Formula & Symmetry & System & Method & Remark & Result \\
\hline
Al & Fm-3m & dilute Cr solute & ML-r²SCAN & - & solution energy referenced to the solute's elemental chemical potential -0.38 eV \\
MgSnAsP & I212121 & Cu on Sn's site & ML-HSE & further charges may be stable & E(0/1-) - E_VBM 0.53 eV \\
Hf₂Sc₂O₇ & Fd3̄m & O vacancy diffusion, ion charge: -2, path: the easiest & ML-HSE06 on a learned potential's paths & - & E_m 0.53 eV \\
Cs5Br4Cl & P3m1 & - & ML-r²SCAN & - & electron effective mass 0.43 m_e \\
interface between largely disordered Be₃Ni and Al₂O₃ & - & - & ML-r²SCAN & a learned potential made the glass; this method failed a lab check & effective work function (EWF) 3.98 eV \\
non-crystalline silicon zirconium magnesium oxynitride (Si₀.₈₅Zr₀.₁₂Mg₀.₀₃O₀.₈₂₆N₀.₇₆₃) & - & - & ML-r²SCAN & a learned potential made the glass & ε_s 8.0 \\
CeO₂ & Fm3̄m & N_O center & ML-r2SCAN with HSE06 band edges & further charges may be stable & E(0/1-) - E_VBM 1.81 eV \\
pyrochlore In₂Ge₂O₇ & - & Hᵢ center & an ML model of the study of a defect (r2SCAN, against HSE06's band edges) & further charges may be stable & defect formation energy E_f (E_F at midgap, most favorable chemical potentials) -0.05 eV \\